A fitted model's guesses for possibly hypothetical materials (not calculations).

ML-r2SCAN+U run on CuH10As4O16 [P-1] finished: predicted band gap = 2.77 eV
ML-r2SCAN run on Sr4CaAg [C2/c] finished: predicted band gap = 0.00 eV